Compound; Symmetry; Method; Plasmonic quality −ε1/ε2 at 633 nm
Sc2Zn4CuAu5; P6/mmm; ML-DFT (r2SCAN); 0.7
La2Ni4AuSi3; P-4m2; ML-DFT (r2SCAN); 0.1
PbPtCo6HfY8; Cm, #8; ML-DFT (r2SCAN); 0.0
Ir8YSr3; R3m, #160; ML-DFT (r2SCAN); 0.5
Ag4CuW3Y2; P-4m2, #115; ML-DFT (r2SCAN); 0.2
AuBa2Sb3Ge4; P-4m2, #115; ML-DFT (r2SCAN); 0.1
SnNi2Fe6Al3Nd6; Immm, #71; ML-DFT (r2SCAN); 0.1
In2Au3Sb; Pm, #6; ML-DFT (r2SCAN); 1.1
Pd8SnTe2; C2/m; ML-DFT (r2SCAN); 0.3
ZnAg5Ca6; Cmmm, #65; ML-DFT (r2SCAN); 0.9
LaSrCuFe; P4mm; ML-DFT (r2SCAN); 0.2
Pt6Ga21Zn4; Pbam, #55; ML-DFT (r2SCAN); 0.2
Ti7SiTe16; P-3m1; ML-r²SCAN+rVV10; 0.0
Y3Mg4Bi6Sb10Pt12; Immm, #71; ML-DFT (r2SCAN); 0.0
Rh3IrGa12Ti12; P4mm, #99; ML-DFT (r2SCAN); 0.0
RhCa2Sb3Si4; P-4m2, #115; ML-DFT (r2SCAN); 0.1
Zn2InAl; R-3m; ML-DFT (r2SCAN); 1.1
La4Bi5SbAu4; I-4; ML-DFT (r2SCAN); 0.0
AlPd3Mg2; C2/c, #15; ML-DFT (r2SCAN); 1.2
Pd2MnZn16; R3m; ML-DFT (r2SCAN); 0.3
Rh6Mo6Ti25Ta3; Pm, #6; ML-DFT (r2SCAN); 0.1
In5Zn; Cmmm, #65; ML-DFT (r2SCAN); 2.9
Zn8Pd3Y3; Immm, #71; ML-DFT (r2SCAN); 0.8
CaNi2Si3; Cmcm; ML-DFT (r2SCAN); 0.0